1. amorphous Se<sub>0.76</sub>S<sub>0.24</sub>: ML-r2SCAN+rVV10 (remark: a learned potential made the glass) gravimetric density 3.69 g/cm3
2. amorphous Bi53Nb47 oxide: ML-r2SCAN+rVV10 (remark: a learned potential made the glass) gravimetric density 6.69 g/cm3
3. amorphous Ti<sub>0.6</sub>Ta<sub>0.14</sub>Si<sub>0.26</sub>: ML-r2SCAN (remark: a learned potential made the glass) gravimetric density 6.23 g/cm3
4. amorphous La65Hf35 oxide: ML-r2SCAN+rVV10 (remark: a learned potential made the glass) gravimetric density 7.26 g/cm3
5. amorphous Ca<sub>0.79</sub>La<sub>0.21</sub>O<sub>1.1</sub>: ML-r2SCAN+rVV10 (remark: a learned potential made the glass) gravimetric density 3.74 g/cm3
6. amorphous Si<sub>0.46</sub>Te<sub>0.48</sub>S<sub>0.06</sub>: ML-r2SCAN+rVV10 (remark: a learned potential made the glass) gravimetric density 3.95 g/cm3
7. amorphous Sn<sub>0.11</sub>Te<sub>0.59</sub>Se<sub>0.3</sub>: ML-r2SCAN+rVV10 (remark: a learned potential made the glass) gravimetric density 5.45 g/cm3
8. amorphous Ag<sub>0.07</sub>Sb<sub>0.55</sub>Se<sub>0.38</sub>: ML-r2SCAN+rVV10 (remark: a learned potential made the glass) gravimetric density 5.87 g/cm3
9. amorphous Mo66B34 oxide: ML-r2SCAN+rVV10 (remark: a learned potential made the glass) gravimetric density 3.95 g/cm3
10. amorphous Ge41Sn14Te45: ML-r2SCAN+rVV10 (remark: a learned potential made the glass) gravimetric density 5.68 g/cm3
11. amorphous Si70B16Zr10Al4 oxynitride with 16% N: ML-r2SCAN+rVV10 (remark: a learned potential made the glass) gravimetric density 2.59 g/cm3
12. amorphous Ta63S20Bi17 oxide: ML-r2SCAN+rVV10 (remark: a learned potential made the glass) gravimetric density 6.72 g/cm3
13. amorphous Fe<sub>0.72</sub>Zr<sub>0.1</sub>Si<sub>0.18</sub>: ML-r2SCAN (remark: a learned potential made the glass) gravimetric density 6.97 g/cm3
14. amorphous Si<sub>0.1</sub>Sb<sub>0.03</sub>Se<sub>0.87</sub>: ML-r2SCAN+rVV10 (remark: a learned potential made the glass) gravimetric density 4.03 g/cm3
15. amorphous Co64B17Nb7Cr12: ML-r2SCAN (remark: a learned potential made the glass) gravimetric density 8.15 g/cm3
16. amorphous Ti<sub>0.77</sub>Si<sub>0.16</sub>W<sub>0.07</sub>O<sub>2.07</sub>: ML-r2SCAN+rVV10 (remark: a learned potential made the glass) gravimetric density 3.85 g/cm3
17. amorphous Si<sub>0.61</sub>B<sub>0.27</sub>Al<sub>0.12</sub>O<sub>1.8</sub>: ML-r2SCAN+rVV10 (remark: a learned potential made the glass) gravimetric density 2.15 g/cm3
18. amorphous Ca<sub>0.5</sub>Al<sub>0.35</sub>Mg<sub>0.15</sub>: ML-r2SCAN (remark: a learned potential made the glass) gravimetric density 2.07 g/cm3
19. amorphous Sn<sub>0.64</sub>Ge<sub>0.17</sub>In<sub>0.15</sub>Y<sub>0.04</sub>O<sub>1.9</sub>: ML-r2SCAN+rVV10 (remark: a learned potential made the glass) gravimetric density 6.25 g/cm3
20. amorphous Hf<sub>0.34</sub>Ge<sub>0.32</sub>Te<sub>0.27</sub>S<sub>0.07</sub>: ML-r2SCAN+rVV10 (remark: a learned potential made the glass) gravimetric density 8.45 g/cm3
21. amorphous Zr78Ti17Ta5 oxide: ML-r2SCAN+rVV10 (remark: a learned potential made the glass) gravimetric density 5.45 g/cm3
22. amorphous Si51Y35Al14 oxide: ML-r2SCAN+rVV10 (remark: a learned potential made the glass) gravimetric density 3.53 g/cm3
23. amorphous Al92Ni8 oxide: ML-r2SCAN+rVV10 (remark: a learned potential made the glass) gravimetric density 3.31 g/cm3
24. amorphous InZnGaO<sub>x</sub> (In:Zn:Ga = 80:14:6): ML-r2SCAN+rVV10 (remark: a learned potential made the glass) gravimetric density 6.68 g/cm3